Predictions of a model fitted to DFT (not calculations).

[ML-r2SCAN+U shifted to the HSE06 gap] orthorhombic Ca2FeScO5 (calcium iron scandium oxide) (No. 26): onset of direct absorption at 10 per μm = 4.46 eV
[ML-r2SCAN+rVV10 shifted to the HSE06 gap] orthorhombic SrMg2As2 (strontium magnesium arsenide) (No. 62): onset of direct absorption at 10 per μm = 2.81 eV
[ML-r2SCAN shifted to the HSE06 gap] orthorhombic Nd3TaO7 (neodymium tantalum oxide) (No. 63): onset of direct absorption at 10 per μm = 5.73 eV
[ML-r2SCAN+U shifted to the HSE06 gap] Pd4O3Br9 (C2): onset of direct absorption at 10 per μm = 1.18 eV